Properties predicted by machine learning for known or invented materials (not simulated directly).

We ran ML-r2SCAN with spin–orbit coupling on Sn2SeCl2 (space group R-3m) and found that its conduction-band spin-splitting coefficient α is 0.0000 eV Å.
When HfTeO4 (space group P2/m) is calculated with ML-r2SCAN+rVV10 shifted to the HSE06 gap, the long-wavelength Δn is 0.215.
When BaMgMoO5 (space group P21/c) is calculated with ML-r2SCAN shifted to the HSE06 gap, the Vd is 26.5.
When Cu3CoS4 (space group Pmn21) is calculated with ML-DFT-r2SCAN, the atomic volume is 16.8 A^3/atom.